# Approximate values from a learned model (not simulated directly)

| compound | space group | case | theory | remark | result |
|---|---|---|---|---|---|
| hexagonal Co(0001) on a tetragonal SnO(001) substrate | - | - | ML-r2SCAN+rVV10 with HSE06 band edges | this method failed a lab check | n-SBH -0.19 eV |
| Ta2AlN | P63/mmc | - | ML-PBEsol with spin–orbit coupling | - | resistivity ρ at 300 K 20.9 micro-ohm cm |
| rhombohedral Ca3LiSbO6 | No. 167 | - | ML-r2SCAN meta-GGA | without LO-TO splitting | highest Γ-point phonon frequency 709 cm⁻¹ |
| tetragonal Ti12In2SiW | No. 123 | neutral Ti vacancy defect, Ti-rich | ML-r2SCAN meta-GGA | - | formation energy E_f 1.34 eV |